Surrogate-model predictions:

Ni6Ir2O (space group P21/c) by ML-r2SCAN -> shear modulus 83 GPa
Si(111) contacted by Ca2In by ML-r2SCAN with HSE06 band edges (remark: this method failed a lab check) -> electron barrier 0.45 eV
(112)-oriented PaCa2RaCN5 surface (space group I4/mcm, #140) by ML-r2SCAN -> surface energy 0.88 J/m²
a-Nb0.6La0.4O2.1/4H-SiC gate stack by ML-r2SCAN with hybrid band edges (remark: a learned potential made the glass; this method failed a lab check) -> electron barrier -0.11 eV
Zr (space group P63/mmc, #194), strontium dissolved at low concentration by ML-r2SCAN -> heat of solution from its element 1.94 eV
magnesium cadmium selenide Mg4CdSe5 (space group Cmc21, #36) by ML-HSE06 -> energy of formation -1.29 eV per atom
RbInMo2O8 (space group Pnma), neutral O vacancy, O-rich by ML-HSE06 -> defect formation energy 4.49 eV
(012)-oriented H4Si3O4 surface (space group P21, #4), from the bulk band edges by ML-r2SCAN+rVV10 -> ionization potential 7.80 eV
SiGe(110) contacted by YC2 by ML-r2SCAN -> interface energy 0.11 J/m²
yttrium niobium oxide YNbO4 (space group P2/c, #13), V_Y migration, ion charge: 3, path: the easiest by ML-r2SCAN on a learned potential's paths -> migration barrier 2.62 eV
silver phosphide Ag2P7 (space group C2/m, #12) by ML-HSE06 -> electronic permittivity 10.5
AcOBr (space group P4/nmm, #129) by ML-r2SCAN -> mean electron mass 0.47 electron masses